# Machine-learning estimates for known or invented materials

AcLi3P2 (P312) / ML-r2SCAN meta-GGA / hole mass 0.60 m_e
TiRaO3 (Pm-3m) / ML-HSE06 hybrid DFT / electronic permittivity 5.56
junction between Si1−xGex (x = 0.6875) and Si0.34375Ge0.625Sn0.03125 grown on GaAs(110) / ML-HSE06+SOC (remark: this method failed a lab check) / electron barrier from the first layer into the second 0.00 eV
Nb2As24O41 (I4/m), (211) surface / ML-r2SCAN meta-GGA / surface energy 0.16 J/m²
Bi3Y3MgSe8 (R-3m) / ML-r2SCAN+rVV10 / plasma frequency 2.59 eV
nickel(001)/yttrium tantalate (010) interface / ML-r2SCAN+rVV10 (remark: this method failed a lab check) / work of separation 1.15 J/m²
B2SbP (I-42d) / ML-HSE06 hybrid DFT / electronic permittivity 9.9
amorphous alumina with a crystalline MoAlC2 overlayer / ML-r2SCAN meta-GGA (remark: a learned potential made the glass; this method failed a lab check) / effective work function 3.76 eV